Estimated by a model fitted to DFT

ML-predicted r²SCAN+rVV10 predicts that NaCl(100) (Fm-3m) on a HfZrO4(101) (P-1) [baddeleyite (-101)] substrate has a work of separation of 0.6 J/m2.
ML-predicted r²SCAN+rVV10 gives W(110) (Pm-3n) on a NbAs(001) (I41md) substrate a work of separation of 5 J/m2.
ML-predicted r²SCAN+rVV10 gives YB2(11-20) (P6/mmm) on a BP(110) (F-43m) substrate (remark: this method failed a lab check: work of separation) a work of separation of 2.3 J/m2.
ML-predicted r²SCAN+rVV10 predicts that NbAs(101) (I41md) on a TiRu(100) (Pm-3m) substrate has a work of separation of 3.9 J/m2.
ML-predicted r²SCAN+rVV10 gives Pm-3m Po(100) on P6/mmm LaZn5(10-10) a work of separation of 1.7 J/m2.
ML-predicted r²SCAN+rVV10 gives TiO2-terminated cubic perovskite-structured BaTiO3(001) covered by CuZn(110) (remark: this method failed a lab check: a work of adhesion's change between two substrates) a work of separation of 1.1 J/m2.
ML-predicted r²SCAN+rVV10 predicts that P63/mmc Os(10-10) on C2/m Ni3Sn4(001) has a work of separation of 3.9 J/m2.
ML-predicted r²SCAN+rVV10 predicts that ZnTe(100) (F-43m) on a MgO(100) (Fm-3m) substrate has a work of separation of 0.6 J/m2.
ML-predicted r²SCAN+rVV10 gives MnPt(110) (P4/mmm) on a Li2AgSb(110) (F-43m) substrate (remark: this method failed a lab check: work of separation) a work of separation of 2.2 J/m2.
ML-predicted r²SCAN+rVV10 gives P4/mbm V3B2(201) on Cmcm NbB(010) a work of separation of 4.9 J/m2.
ML-predicted r²SCAN+rVV10 gives V(111) (Im-3m) on a V2O5(001) (P21/m) substrate (remark: this method failed a lab check: work of separation) a work of separation of 5.1 J/m2.
ML-predicted r²SCAN+rVV10 gives HfN(100) (Fm-3m) on a ScNbO4(010) (P2/c) substrate (remark: this method failed a lab check: work of separation) a work of separation of 1.8 J/m2.
ML-predicted r²SCAN+rVV10 predicts that Co2MnSn(110) (Fm-3m) on a Mo2N(101) (I41/amd) substrate has a work of separation of 4.4 J/m2.
ML-predicted r²SCAN+rVV10 predicts that Mg(10-10) (P63/mmc) on a ZnGeN2(100) (Pna21) substrate (remark: this method failed a lab check: work of separation) has a work of separation of 2.3 J/m2.
ML-predicted r²SCAN+rVV10 predicts that P4/mmm FePt(001) on P21/m ZrSe3(001) (remark: this method failed a lab check: work of separation) has a work of separation of 2 J/m2.
ML-predicted r²SCAN+rVV10 gives P4/mmm MnIr(101) on Cmce P(010) (remark: this method failed a lab check: work of separation) a work of separation of 2 J/m2.